crystal; functional; remark; static dielectric constant
amorphous Hf96Ga4 oxide; ML-r2SCAN meta-GGA; a learned potential made the glass; 18.9
a-Y0.91Hf0.05Ta0.04O1.56; ML-r2SCAN meta-GGA; a learned potential made the glass; 18.9
amorphous Sb38Ag9Se40La13; ML-r2SCAN meta-GGA; a learned potential made the glass; 30.8
a-W0.8P0.2O2.9; ML-r2SCAN meta-GGA; a learned potential made the glass; 10.3
amorphous Pb73Ti15Ta12 oxide; ML-r2SCAN meta-GGA; a learned potential made the glass; 22.2
a-Sb0.55Se0.19Te0.15La0.11; ML-r2SCAN meta-GGA; a learned potential made the glass; 39.8
amorphous lanthanum zirconium oxynitride (Zr/(La+Zr) = 0.29, N/(N+O) = 0.3); ML-r2SCAN meta-GGA; a learned potential made the glass; 27.4
a-Ta0.42Ti0.37Te0.21O2.21; ML-r2SCAN meta-GGA; a learned potential made the glass; 22.4
amorphous Sr58Ba42 oxynitride with 12% N; ML-r2SCAN meta-GGA; a learned potential made the glass; 17.0
a-As0.48Zr0.28Te0.24; ML-r2SCAN meta-GGA; a learned potential made the glass; 22.2
a-Se0.5Ge0.27P0.23; ML-r2SCAN meta-GGA; a learned potential made the glass; 11.8
a-Ge0.67Al0.21Ca0.12O1.78; ML-r2SCAN meta-GGA; a learned potential made the glass; 7.9
amorphous Sb19Se40Te41; ML-r2SCAN meta-GGA; a learned potential made the glass; 32.1
a-Te0.68Sb0.16Ba0.09Sn0.07; ML-r2SCAN meta-GGA; a learned potential made the glass; 38.5
amorphous silicon magnesium oxynitride (Mg/(Si+Mg) = 0.17, N/(N+O) = 0.6); ML-r2SCAN meta-GGA; a learned potential made the glass; 7.9
a-Al0.65Ga0.17W0.18O1.77; ML-r2SCAN meta-GGA; a learned potential made the glass; 9.2
a-S0.36Se0.34Ge0.3; ML-r2SCAN meta-GGA; a learned potential made the glass; 6.57
amorphous Ta76Ti17Hf7 oxide; ML-r2SCAN meta-GGA; a learned potential made the glass; 20.2
(SnO2)0.658(In2O3)0.141(Ga2O3)0.101(Al2O3)0.101 glass; ML-r2SCAN meta-GGA; a learned potential made the glass; 13.8
amorphous Zr78Zn12Te7Nb3 oxide; ML-r2SCAN meta-GGA; a learned potential made the glass; 22.8
amorphous In47Zn36W17 oxide; ML-r2SCAN meta-GGA; a learned potential made the glass; 16.4
a-Si0.42Lu0.37Nb0.21O1.92; ML-r2SCAN meta-GGA; a learned potential made the glass; 10.3
a-Sn0.57Ga0.36In0.07Ox; ML-r2SCAN meta-GGA; a learned potential made the glass; 13.8
a-Pb0.46S0.32Sb0.22; ML-r2SCAN meta-GGA; a learned potential made the glass; 31.5